Within ML-DFT-HSE06, orthorhombic CuPa2O6 (space group Cmmm, No. 65) is found to have an estimated E_g of 3.38 eV.
Within ML-DFT-HSE06, orthorhombic BaLa2CoO5 (space group Immm, No. 71) is found to have an estimated E_g of 2.96 eV.
Ga4Sb2O9 (space group Pbam) was studied in ML-DFT-HSE06, where its estimated E_g equals 4.17 eV.
Within ML-DFT-HSE06, SrTi2O2(PO4)2 (space group Fdd2) is found to have an estimated E_g of 4.59 eV.
V(BF4)2 (space group C2/c) was studied in ML-DFT-HSE06, where its estimated E_g equals 5.26 eV.
Within ML-DFT-HSE06, orthorhombic InSnSb (space group Imm2, No. 44) is found to have an estimated E_g of 0.00 eV.
tetragonal CdCo2CuSe2S2 (space group I-42m, No. 121) was studied in ML-DFT-HSE06, where its estimated E_g equals 1.78 eV.
Within ML-DFT-HSE06, hexagonal Na5AuAs2 (space group P63/mmc, No. 194) is found to have an estimated E_g of 0.82 eV.
tetragonal CaB2C2 (space group P4/mbm, No. 127) was studied in ML-DFT-HSE06, where its estimated E_g equals 0.66 eV.
Within ML-DFT-HSE06, monoclinic Cu9Tc2Mo3O17 (space group C2/c, No. 15) is found to have an estimated E_g of 1.41 eV.
rhombohedral Cu5Sn3S8 (space group R-3m, No. 166) was studied in ML-DFT-HSE06, where its estimated E_g equals 0.00 eV.
Within ML-DD-r2SCANH with spin-orbit coupling, monoclinic Ag2MoO4 (space group Cm, No. 8) is found to have an estimated E_g of 3.59 eV.
Within ML-DFT-HSE06, rhombohedral La3AsO3 (space group R-3, No. 148) is found to have an estimated E_g of 1.42 eV.
Within ML-DFT-HSE06, orthorhombic Sr3Ga4O9 (space group Cmm2, No. 35) is found to have an estimated E_g of 4.53 eV.
Within ML-DFT-HSE06, monoclinic SrPt4Ge6 (space group C2/c, No. 15) is found to have an estimated E_g of 0.00 eV.
Within ML-DFT-HSE06, trigonal MgSi6As2Pt15 (space group P-3, No. 147) is found to have an estimated E_g of 0.00 eV.
Within ML-DFT-HSE06, K2MnW3O12 (space group R-3m) is found to have an estimated E_g of 2.93 eV.
hexagonal Na3SeI (space group P63/mmc, No. 194) was studied in ML-DFT-HSE06, where its estimated E_g equals 3.00 eV.
hexagonal ordered In0.25Ga0.75S (space group P63/mmc, No. 194) was studied in ML-DFT-HSE06, where its estimated E_g equals 2.25 eV.
Within ML-DD-r2SCANH with spin-orbit coupling, Sr4PbAs4 (space group P-43n) is found to have an estimated E_g of 1.02 eV.
Within ML-DFT-HSE06, trigonal Ni12AsRuSe16 (space group P3, No. 143) is found to have an estimated E_g of 0.00 eV.
Within ML-DFT-HSE06, Mg3Pd2Zn7 (space group R-3m) is found to have an estimated E_g of 0.00 eV.
rhombohedral CaZn2Pb3O9 (space group R-3, No. 148) was studied in ML-DFT-HSE06, where its estimated E_g equals 1.62 eV.
Within ML-DFT-HSE06, trigonal ZnScInF6 (space group P312, No. 149) is found to have an estimated E_g of 4.95 eV.